# A fitted model's guesses for materials that may not exist (not first-principles results)

At the ML-r2SCAN+rVV10 level, Co(0001) deposited on MgB-terminated aluminium diboride-structured MgB2(10−14) (remark: this method failed a lab check) shows an interfacial cleavage energy of 3.0 J/m². At the ML-HSE06 level, the (100) Nowotny–Juza lithium zinc nitride surface (from the bulk band edges) shows a valence band maximum below the vacuum level of 3.8 eV. According to ML-r2SCAN, CoScC2 (#129) (remark: without LO-TO splitting) has a top zone-centre optical mode of 1211 cm-1. At the ML-r2SCAN+D3 level, glassy GeSiTe (atomic ratio Ge:Si:Te = 6:20:74) (remark: a learned potential made the glass) shows an estimated band gap (tail states excluded) of 1.1 eV. According to ML-r2SCAN+rVV10, I4/mmm Pt2Si(101) on Fm-3m ZrN(100) (remark: this method failed a lab check) has a work of separation (WoS) of 2.3 J/m². According to ML-r2SCAN+rVV10, rhombohedral Ti2O3(0001) grown on cubic CdS(110) (remark: this method failed a lab check) has a work of separation (WoS) of 1.5 J/m². According to ML-r2SCAN, glassy Zn–Ta–O–N (23.8 at.% Zn, 16.5 at.% Ta, 49 at.% O and 10.7 at.% N) (remark: a learned potential made the glass) has a total dielectric constant (electronic + ionic) of 18. At the ML-r2SCAN level, Ca3Li4GeCN6 (#2) (evaluated at temperature T = 300 K) shows a κ_lat without phonon-isotope scattering of 2.9 W/(m K).